Approximate values from a learned model for materials that may not exist.

ordered Cs0.5K0.5I (space group R-3m) | ML-r2SCAN+rVV10 | predicted Eg (with SOC) 4.16 eV
Rb3TeS2 (space group P-62m) | ML-hybrid DFT (HSE06) | predicted Eg (with SOC) 1.27 eV
Sr3Lu3MgTe8 (space group R-3m) | ML-r2SCAN+rVV10 | predicted Eg (with SOC) 0.00 eV
CuPt5Ca2 (space group I4/mmm) | ML-DFT (r2SCAN) | predicted Eg (with SOC) 0.00 eV
GeW3(PO4)4 (space group P2_1/c) | ML-hybrid DFT (HSE06) | predicted Eg (with SOC) 2.88 eV
AcSc3Te6 (space group P-1) | ML-hybrid DFT (HSE06) | predicted Eg (with SOC) 0.85 eV
Rb2Hg(CO3)2 (space group C2/m) | ML-hybrid DFT (HSE06) | predicted Eg (with SOC) 2.53 eV
Zr4SnTeCN (space group P-6m2) | ML-DFT (r2SCAN) | predicted Eg (with SOC) 0.00 eV